Estimates for ideal, clean interfaces

[ML-r2SCAN+rVV10] Fm-3m TaC(100) on Cmcm YSi(111): work of separation = 1.66 J/m²